Predictions of a model fitted to DFT for real and hypothetical materials (not calculations).

When amorphous Co83Fe6B11 is calculated with ML-r2SCAN meta-GGA (remark: a learned potential made the glass), the gravimetric density is 8.5 g/cc.